Surrogate-model predictions

Crystal, Space group, Case, Theory, Result
GaN, -, S_N–Ti_Ga pair, surrogate HSE06, binding energy of the complex for neutral pair from neutral constituents (energy released on pairing) 0.29 eV
monoclinic HfO2, P21/c, C_Hf–F_i pair, estimated HSE06, binding energy of the complex for Fermi level in the middle of the gap (energy released on pairing) 1.11 eV
rhombohedral AlLaO3, R-3c, As_Al–Ta_Al pair, ML-estimated HSE06, binding energy of the complex for (As_Al-Ta_Al) (q = +2) from As_Al (q = 0) + Ta_Al (q = +2) (energy released on pairing) 0.27 eV
4H-SiC, -, Zn_Si–N_i pair, ML-estimated HSE06, binding energy of the complex for (Zn_Si-N_i) (q = 0) from Zn_Si (q = -1) + N_i (q = +1) (energy released on pairing) 2.07 eV
cubic Sc2O3, Ia-3, P on Sc's site next to a vacancy of Sc, estimated HSE06, binding energy of the complex for (P_Sc-V_Sc) (q = -3) from P_Sc (q = 0) + V_Sc (q = -3) (energy released on pairing) 0.73 eV
beta-Ga2O3, C2/m, S_O–Ni_i pair, ML-estimated HSE06, binding energy of the complex for (S_O-Ni_i) (q = 0) from S_O (q = 0) + Ni_i (q = 0) (energy released on pairing) 0.22 eV
tetragonal TiSrO3, I4/mcm, Fe_Sr–V_Sr pair, ML-estimated HSE06, binding energy of the complex for neutral pair from neutral constituents (energy released on pairing) 0.93 eV
bixbyite In2O3, Ia-3, Ca on In's site next to interstitial Li, surrogate HSE06, binding energy of the complex for (Ca_In-Li_i) (q = 0) from Ca_In (q = -1) + Li_i (q = +1) (energy released on pairing) 0.56 eV
theta-Al2O3, -, Ca_Al–Y_Al pair, ML-HSE06, binding energy of the complex for (Ca_Al-Y_Al) (q = +1) from Ca_Al (q = +1) + Y_Al (q = 0) (energy released on pairing) 0.22 eV
cubic CeO2, -, As_Ce–C_i pair, estimated HSE06, binding energy of the complex for (As_Ce-C_i) (q = +1) from As_Ce (q = -1) + C_i (q = +2) (energy released on pairing) 2.69 eV
ZnSe, -, Ni_Zn–Sn_Zn pair, estimated HSE06, binding energy of the complex for Fermi level at the valence band maximum (energy released on pairing) 0.04 eV
α-quartz SiO2, P3221, Ge_Si–Sc_Si pair, ML-HSE06, binding energy of the complex for Fermi level in the middle of the gap (energy released on pairing) -0.02 eV